Surrogate-model predictions

- HfS₂ (0001) [P3̄m1] with a TaMoN (001) [P4/nmm] overlayer: ML-predicted r2SCAN+rVV10 (remark: this method failed a lab check: work of separation) ideal work of separation (W_sep) 1.13 J/m2